ML estimates for materials that may not exist (not calculations)

When rhombohedral CaNiAl4As2 (space group R-3m) is calculated with ML-r²SCAN, the cohesive energy E_c is 4.06 eV atom⁻¹.